Surrogate-model predictions

a fluorite-type NiSi2(111)/cubic AuZn(110) junction was studied in surrogate r²SCAN+rVV10, where its work of separation equals 2.04 J/m². Within surrogate r²SCAN+rVV10, a monoclinic NbAs2(20-1)/cubic AlAs(110) junction (remark: this method failed a lab check: work of separation) is found to have a work of separation of 1.08 J/m². Within surrogate r²SCAN+rVV10, P4/mmm BaNb7O9(001) on Cmcm CrB(111) is found to have a work of separation of 1.79 J/m². Within surrogate r²SCAN+rVV10, a hexagonal Sc2O2S(0001)/orthorhombic LaYO3(100) junction is found to have a work of separation of 1.3 J/m². Within surrogate r²SCAN+rVV10, an AuCu3-type TmIn3(111)/cubic Cs2TeBr6(111) junction (remark: this method failed a lab check: work of separation) is found to have a work of separation of 0.74 J/m². a tetragonal TaP(101)/rhombohedral RbTmS2(0001) junction was studied in surrogate r²SCAN+rVV10 (remark: this method failed a lab check: work of separation), where its work of separation equals 0.45 J/m². a trigonal TiTe2(0001)/C15 MgCu2(111) junction was studied in surrogate r²SCAN+rVV10, where its work of separation equals 1.2 J/m². the Ta-terminated Ta2AlC(0001) (211 MAX structure)/CuAu(101) interface was studied in surrogate r²SCAN+rVV10 (remark: this method has passed no lab check, and failed one on pairs that react), where its work of separation equals 3.93 J/m². Within surrogate r²SCAN+rVV10, the TaN-terminated TaN(11−21) (ε-TaN structure)/K(110) interface (remark: this method has passed no lab check, and failed one on pairs that react) is found to have a work of separation of 1 J/m². P21/m TaSe3(10-1) on Fm-3m LaBi(100) was studied in surrogate r²SCAN+rVV10, where its work of separation equals 0.55 J/m². a hexagonal Nb2GaC(10-10)/cubic SnTe(110) junction was studied in surrogate r²SCAN+rVV10 (remark: this method failed a lab check: work of separation), where its work of separation equals 1.26 J/m². Within surrogate r²SCAN+rVV10, a rhombohedral NiCl2(0001)/cubic BaZrO3(100) junction is found to have a work of separation of 0.46 J/m². Within surrogate r²SCAN+rVV10, a cubic Ta3Al2C(100)/rock-salt NaH(100) junction (remark: this method failed a lab check: work of separation) is found to have a work of separation of 1.33 J/m². a tetragonal ZrS(001)/cubic Mo3Ge(111) junction was studied in surrogate r²SCAN+rVV10, where its work of separation equals 2.16 J/m². Within surrogate r²SCAN+rVV10, a rhombohedral NiS(10-11)/hexagonal Pd2Si(0001) junction is found to have a work of separation of 1.82 J/m². a cubic RbAu(100)/monoclinic Al2O3(100) junction was studied in surrogate r²SCAN+rVV10, where its work of separation equals 0.44 J/m². Within surrogate r²SCAN+rVV10, a β′-TaRu(101)/cubic CdF2(110) junction (remark: this method failed a lab check: work of separation) is found to have a work of separation of 2.43 J/m². a ZrSi2-type HfGe2(001)/cubic ScSe(100) junction was studied in surrogate r²SCAN+rVV10, where its work of separation equals 1.76 J/m². Within surrogate r²SCAN+rVV10, Ibam V6Si5(011) on P-421m BaSe3(100) (remark: this method failed a lab check: work of separation) is found to have a work of separation of 2.04 J/m². Fm-3m Al(100) on P63/mmc Ru(0001) was studied in surrogate r²SCAN+rVV10, where its work of separation equals 4.55 J/m². Pnnm CrB4(101) on Pm-3m HoRh(100) was studied in surrogate r²SCAN+rVV10, where its work of separation equals 4.08 J/m². a tetragonal NbTe4(100)/cubic ZrN(100) junction was studied in surrogate r²SCAN+rVV10, where its work of separation equals 1.1 J/m². Within surrogate r²SCAN+rVV10, the NiSi2(111) (fluorite structure)/Sb(0001) interface (remark: this method has passed no lab check, and failed one on pairs that react) is found to have a work of separation of 0.66 J/m². an orthorhombic CrB(111)/hexagonal Y5Ge3(10-10) junction was studied in surrogate r²SCAN+rVV10, where its work of separation equals 3.18 J/m². Within surrogate r²SCAN+rVV10, a ferroelectric orthorhombic ZrO2(100)/ferroelectric orthorhombic HfO2(100) junction is found to have a work of separation of 3.39 J/m². Within surrogate r²SCAN+rVV10, a tetragonal WB(001)/orthorhombic InBr(110) junction (remark: this method failed a lab check: work of separation) is found to have a work of separation of 0.88 J/m². the MoC(10−11) (tungsten carbide structure)/Y(0001) interface was studied in surrogate r²SCAN+rVV10 (remark: this method has passed no lab check, and failed one on pairs that react), where its work of separation equals 3.37 J/m². a hexagonal Nb4AlC3(0001)/orthorhombic Ag2BaSnS4(010) junction was studied in surrogate r²SCAN+rVV10 (remark: this method failed a lab check: work of separation), where its work of separation equals 2.62 J/m². Within surrogate r²SCAN+rVV10, a hexagonal WSe2(0001)/orthorhombic Ag2GeS3(010) junction is found to have a work of separation of 0.32 J/m². Within surrogate r²SCAN+rVV10, a β-Mo2N(001)/orthorhombic VB(010) junction is found to have a work of separation of 6.55 J/m². Within surrogate r²SCAN+rVV10, an A15 Cr3Si(100)/fcc Th(100) junction is found to have a work of separation of 3.44 J/m². Cmcm LaRh(111) on I4/mmm TiH2(112) was studied in surrogate r²SCAN+rVV10, where its work of separation equals 2.21 J/m².